Rough figures, taken from calculations and perturbed at random

With approximate HSE06, we obtain for P on Si's site next to a vacancy of Si in β-Si3N4 (remark: the host may rearrange around P_Si–v_Si(-1); P_Si–v_Si can rearrange into a lower defect; v_Si can rearrange into a lower defect) a charge-conserving binding energy for P_Si(+1) + v_Si(-2) → P_Si–v_Si(-1) of 1.86 eV.
With approximate HSE06, we obtain for Ge on the Si sublattice as a nearest neighbour of a vacant Si site in diamond cubic Si a binding energy at E_F = the valence band's top of 0.82 eV.
Calculations on vanadium (V, which isn't a vacancy) on Si's site next to interstitial H in 4H-SiC (P63mc) with approximate HSE06 yield an E_b (energy released on pairing) for (vanadium_{Si}-Hᵢ)[-] formed from vanadium_{Si}[0] + Hᵢ[-] of 1.1 eV.
Calculations on Ga on Si's site next to interstitial Na in α-quartz SiO2 (P3221) with approximate HSE06 yield a binding energy of the complex formed via Ga_Si(-1) + Na_i(+1) → Ga_Si–Na_i(0) of 1.56 eV.
With approximate HSE06, we obtain for the La_Zr-W_Hf complex in HfZrO4 (Pc) (an ordered alloy) (remark: La_Zr–W_Hf(-7) may not be converged; some electrons of La_Zr–W_Hf(-7) may be the host's own; the host may rearrange around La_Zr–W_Hf(-7); some electrons of W_Hf(-6) may be the host's own; W_Hf(-6) may not be converged; the host may rearrange around W_Hf(-6)) a binding energy (positive if they attract) (La_Zr(-1) + W_Hf(-6) → La_Zr–W_Hf(-7)) of -0.12 eV.
Calculations on an In atom occupying a Sn site next to Zn in place of one Sn atom in rutile SnO2 with approximate HSE06 (remark: the host may rearrange around In_Sn–Zn_Sn(-1)) yield a binding energy (positive if they attract) (In_Sn(-1) + Zn_Sn(0) → In_Sn–Zn_Sn(-1)) of 0.42 eV.
Calculations on the C_Al-F_O complex in alpha-Al2O3 with approximate HSE06 (remark: C_Al–F_O can rearrange into a lower defect) yield a binding energy for C_Al(0) + F_O(+1) → C_Al–F_O(+1) of 0.81 eV.
With approximate HSE06, we obtain for substitutional Be on the B site in the first coordination shell of one Be atom in place of a host B atom in cubic BAs (F-43m) a defect-pair binding energy for Be_B(-1) + Be_B(-1) + h⁺ → Be_B–Be_B(-1) of -0.15 eV.